crystal	functional	result
cubic calcium fluoride (111)/rhombohedral bismuth telluride (0001) heterojunction	ML-r2SCAN+rVV10 with HSE06 band edges	VBO (CaF₂ relative to Bi₂Te₃) -4.3 eV
I-42d CuGaS2(110) on P63/mmc WSe2(0001)	ML-r2SCAN+rVV10 with HSE06 band edges	VBO (CuGaS₂ relative to WSe₂) -0.8 eV
Imma Zn2SnO4(100) [spinel (110)] on R-3m NaLuS2(0001)	ML-r2SCAN+rVV10 with HSE06 band edges	VBO (Zn₂SnO₄ relative to NaLuS₂) -1.6 eV
hexagonal beryllium oxide (112̄0)/monoclinic zinc metavanadate (101̄) heterojunction, coincidence cell 2	ML-r2SCAN+rVV10 with HSE06 band edges	VBO (BeO relative to ZnV₂O₆) 0.1 eV